Machine-learning estimates, not calculations

ML-predicted r2SCAN+rVV10 gives the TmTl (110)/Mo (110) interface a separation work of 3.12 J/m^2. ML-predicted r2SCAN+rVV10 gives the Cu3Au (111)/Ti2O (0001) interface a separation work of 4.04 J/m^2. ML-predicted r2SCAN+rVV10 predicts that Fm-3m NiSi2(111) on R-3 YI3(0001) (remark: this method failed a lab check: work of separation) has a separation work of 0.31 J/m^2. ML-predicted r2SCAN+rVV10 predicts that the WP2 (021)/WSi2 (001) interface has a separation work of 2.22 J/m^2. ML-predicted r2SCAN+rVV10 gives the ScB12 (110)/YH2 (110) interface a separation work of 3.43 J/m^2. ML-predicted r2SCAN+rVV10 predicts that the Cu (111)/SiO2 (001) [P41212] interface (remark: this method failed a lab check: work of separation) has a separation work of 1.47 J/m^2. ML-predicted r2SCAN+rVV10 predicts that the Ti5Te4 (110)/YAg (111) interface has a separation work of 1.32 J/m^2. ML-predicted r2SCAN+rVV10 gives Pm-3m SmRh(111) on P63mc CdSe(0001)B (remark: this method failed a lab check: work of separation) a separation work of 2.02 J/m^2. ML-predicted r2SCAN+rVV10 predicts that the SrMg (111)/LaB6 (111) interface has a separation work of 1.8 J/m^2. ML-predicted r2SCAN+rVV10 gives the ScAlN2 (010) [wurtzite (10-10)]/BaPbO3 (121) interface a separation work of 2.15 J/m^2. ML-predicted r2SCAN+rVV10 predicts that the NiMnSb (100)/TaN (11-20) [P-62m] interface has a separation work of 2.6 J/m^2. ML-predicted r2SCAN+rVV10 predicts that the Ni2Si (001)/MgTiO3 (10-14) interface (remark: this method failed a lab check: work of separation) has a separation work of 1.44 J/m^2. ML-predicted r2SCAN+rVV10 gives I4/mmm Pt2Si(100) on P6/mmm AlB2(0001) a separation work of 3.53 J/m^2. ML-predicted r2SCAN+rVV10 gives Pm-3m ScRh3(100) on Pnma GdScO3(100) (remark: this method failed a lab check: work of separation) a separation work of 1.95 J/m^2. ML-predicted r2SCAN+rVV10 predicts that the LaMg (110)/hexagonal La (0001) interface has a separation work of 1.69 J/m^2. ML-predicted r2SCAN+rVV10 gives Pbcn W2C(101) on Cmcm DyCl3(010) (remark: this method failed a lab check: work of separation) a separation work of 1.08 J/m^2.